In place of calculations or measurements, all entries below give a machine-learned model's estimate of what the named method would yield. Some random noise has been added.

In the case of the VH<sub>2</sub>/Si(001) heterointerface hosting In substituting for Si (remark: an idealized interface), the dopant segregation energy (positive if the dopant prefers the semiconductor interior to every interface site) from ML-estimated r²SCAN is -1.69 eV.
Density functional theory with ML-estimated r²SCAN puts the dopant segregation energy (positive if the dopant prefers the semiconductor interior to every interface site) for Mg on the Si sublattice at the interface that Si(110) forms with In (remark: an idealized interface) at -1.90 eV.
With the ML-estimated r²SCAN functional, the segregation energy (energy change on moving the dopant from inside the semiconductor to its most stable interface site) for Nb<sub>3</sub>Ir (relaxed from COD 4124664) on Si(111) with interstitial Zn at the interface (remark: an idealized interface) works out to -1.8 eV.
ML-estimated r²SCAN | interstitial Mo at an interface site in the Ru/Ge(110) stack (remark: an idealized interface) | segregation energy (final minus initial energy as the dopant leaves the semiconductor interior for the best interface site) | -3.91 eV
For N on the Si sublattice in the interfacial region of W/Si(001) (remark: an idealized interface), we find the ML-estimated r²SCAN segregation energy (negative when the best interface site is more stable than a site inside the semiconductor) to be about -1.3 eV.
Here the minimum segregation energy (interface minus semiconductor interior, at the most favourable site) for the Pt_i defect at the interface that SiGe(001) forms with RhSi (FeSi type) (remark: an idealized interface) is given by ML-estimated r²SCAN as -2.0 eV.
When a single Cu interstitial at the plane of contact between Y<sub>3</sub>Si<sub>5</sub> and Ge(111) (remark: an idealized interface) is treated with ML-estimated r²SCAN, the solute segregation energy (energy with the dopant at its preferred interface site less that with it in the semiconductor) is -0.5 eV.
The ML-estimated r²SCAN functional places the minimum segregation energy (interface minus semiconductor interior, at the most favourable site) for the ScCu (relaxed from COD 1523972)/Si(001) interface with the P_Si substitutional defect (remark: an idealized interface) at -1.1 eV.
For a single F interstitial placed at the Pt<sub>3</sub>In (relaxed from COD 9009698)-on-Si(110) interface (remark: an idealized interface), the ML-estimated r²SCAN interfacial segregation energy (energy at the preferred interface site, taking the semiconductor interior as zero) is -1.15 eV.
We report the ML-estimated r²SCAN segregation energy (energy change on moving the dopant from inside the semiconductor to its most stable interface site) for the Ta_i defect at the boundary between Si(001) and a film of HfGe (FeB type) (remark: an idealized interface) as about -3.55 eV.
Using ML-estimated r²SCAN, we find that the interfacial dopant segregation energy for interstitial Mn sitting between the ErS film and the Si(111) surface (remark: an idealized interface) is -1.0 eV.
Here the bulk-to-interface segregation energy for a single Cu interstitial located at the Si(110)/ScAg boundary (remark: an idealized interface) is given by ML-estimated r²SCAN as about -1.73 eV.
System: an interface between WB and Si(001) containing a single Sb atom replacing Si (remark: an idealized interface); functional: ML-estimated r²SCAN; interfacial segregation energy (energy at the preferred interface site, taking the semiconductor interior as zero): about -0.7 eV.
The ML-estimated r²SCAN prediction for the interface segregation energy (referenced to the dopant inside the semiconductor, negative if the best interface site attracts it) of one Al atom in place of a host Si atom at an interface site in the Zr<sub>5</sub>Ge<sub>3</sub>/SiGe(110) stack (remark: an idealized interface) is -0.8 eV.
Within ML-estimated r²SCAN, the solute segregation energy (energy with the dopant at its preferred interface site less that with it in the semiconductor) for the Ni<sub>3</sub>Ge/Ge(001) interface with interstitial S (remark: an idealized interface) comes to -2.80 eV.
This section concerns the Mg_Si substitutional defect at the interface that Si(001) forms with a-Al<sub>0.6</sub>Si<sub>0.4</sub>O<sub>1.7</sub> (remark: an idealized interface; a learned potential made the glass), whose segregation energy (minimum dopant energy over interface sites minus its energy within the semiconductor) in ML-estimated r²SCAN is about -2.8 eV.
